Surrogate-model predictions

I4/mcm Nb5Si3(110) deposited on Pm-3m HoHg(110) / estimated r2SCAN+rVV10 / ideal work of separation (W_sep): 2.95 J/m²
Pm-3n Nb3Sn(100) on Fd-3m Si(100) / estimated r2SCAN+rVV10 (remark: this method failed a lab check: work of separation) / ideal work of separation (W_sep): 3.51 J/m²